Estimated by a model fitted to DFT

| compound | system | theory | remark | thermodynamic +2/+1 level above the valence band [eV] |
|---|---|---|---|---|
| 4H-SiC | aluminum atom occupying a silicon site next to a Na_C substitution | estimated HSE06 | shallow levels aren't counted | 0.82 |